Neural-network predictions for real and hypothetical materials (not first-principles results).

formula, symmetry, method, minimum plasma frequency [eV]
Ba3CuY3, "C2/m, monoclinic", ML-r2SCAN, 1.10
Co3SF2, "Imm2, orthorhombic", ML-r2SCAN, 0.25
LaZn3SiNiAg3, "Cmmm, orthorhombic", ML-r2SCAN, 4.10
ScBaIn, "P6_3/mmc, hexagonal", ML-r2SCAN, 0.86
Yb3Sc2Ag5Ge5, "Amm2, orthorhombic", ML-r2SCAN, 1.42
Ti2VRu3, P4/mmm, ML-r2SCAN, 3.09
Sc3N8Sr, "R3m, rhombohedral", ML-r2SCAN, 1.17
Cs5Hf6Ni5Ge4S20, "Cm, monoclinic", ML-r2SCAN, 0.04
Mg6CoPt2, P-3m1, ML-r2SCAN, 4.00
V2NiSe6, C2/m, ML-r2SCAN+rVV10, 0.52
Mg2Nb4TcIr2Au12, "Cm, monoclinic", ML-r2SCAN, 2.02
La3Pd2Ge4, "C2/m, monoclinic", ML-r2SCAN, 1.81
Sr3MgIn4Ga4Si12, "P-31m, trigonal", ML-r2SCAN, 1.11
Mg4PdGa, "C2/c, monoclinic", ML-r2SCAN, 4.27
Sr5Au4Pt, P4/mmm, ML-r2SCAN, 5.06
La2Al3Zn2Cu3, Pnma, ML-r2SCAN, 2.58